Values estimated by a neural network (not simulated directly)

We ran ML-r²SCAN on YGa2Al5 (space group Immm) and found that its K/μ is 2.89.

We ran ML-r2SCAN+U on Mn5GaSi2SnBiO14 (space group P-1) and found that its K/μ is 2.46.

We ran ML-r2SCAN+rVV10 on IrTaSe4 (space group Pmn21) and found that its K/μ is 1.96.

When ZnIn6B (space group P4/mmm) is calculated with ML-r²SCAN, the K/μ is 5.01.

We ran ML-r²SCAN on Sn12CuFe6La5 (space group Pmmm) and found that its K/μ is 1.79.

When RhPt5Ir2Zn6Sc8 (space group P63/mmc) is calculated with ML-r²SCAN, the K/μ is 3.22.

When Ir3PdTi8 (space group P4/mmm) is calculated with ML-r²SCAN, the K/μ is 1.98.

We ran ML-r²SCAN on RuScAs2 (space group P4/nmm) and found that its K/μ is 2.29.

We ran ML-r²SCAN on Sc6Ni2Sb2PdPt (space group P-62m) and found that its K/μ is 2.49.

We ran ML-r²SCAN on Sn3Fe4Cr2Ge3 (space group Cmm2) and found that its K/μ is 1.52.

When SnTlKCl6 (space group C2) is calculated with ML-r2SCAN+rVV10, the K/μ is 2.46.

We ran ML-r2SCAN+U on MnBiTeS6 (space group Pmmm) and found that its K/μ is 1.97.

We ran ML-r²SCAN on CaY12Si2Rh9Au6 (space group P-6) and found that its K/μ is 3.03.

We ran ML-r2SCAN+U on Mn2Sc2O7 (space group Fd-3m) and found that its K/μ is 1.70.

We ran ML-r²SCAN on Ho2ReB6 (space group Pbam) and found that its K/μ is 1.088.

We ran ML-r²SCAN on Nb3Co6Si2 (space group Im-3m) and found that its K/μ is 1.75.

We ran ML-r²SCAN on HfMnGa2 (space group P4/mmm) and found that its K/μ is 1.56.

When RhRu2Hf6 (space group I4/mcm) is calculated with ML-r²SCAN, the K/μ is 3.03.

When Ga4Rh2Mg (space group P4/mmm) is calculated with ML-r²SCAN, the K/μ is 3.40.

We ran ML-r²SCAN on GdRu2Ga10 (space group Cmcm) and found that its K/μ is 1.82.

We ran ML-r²SCAN on Ni2MnLa3Li3 (space group P-62m) and found that its K/μ is 2.42.

We ran ML-r²SCAN on AlAgY (space group P-62m) and found that its K/μ is 2.13.

We ran ML-r²SCAN on Hf9Zr5Ge4Pd3C6 (space group P-4) and found that its K/μ is 1.85.

We ran ML-r²SCAN on BaCa3ScGa2Pt9 (space group Cm) and found that its K/μ is 2.63.

We ran ML-r2SCAN+U on MnPbF4 (space group Cmc21) and found that its K/μ is 2.67.

When Dy4I2Br4O7 (space group P-1) is calculated with ML-r²SCAN, the K/μ is 1.94.

When Pb2Co2Ga5ZrDy2 (space group P4/mmm) is calculated with ML-r²SCAN, the K/μ is 1.97.

We ran ML-r²SCAN on GaPdYb (space group Pbam) and found that its K/μ is 3.53.

We ran ML-r2SCAN+rVV10 on C7H7NO6Ca (space group C2/c) and found that its K/μ is 2.19.

We ran ML-r²SCAN on AgGaYLaS5 (space group C2) and found that its K/μ is 2.35.

When ZnPd3Sr2Si4 (space group P-4m2) is calculated with ML-r²SCAN, the K/μ is 2.24.

We ran ML-r²SCAN on Nd3Ac3Si2Ge2Cl2O16 (space group C222) and found that its K/μ is 2.32.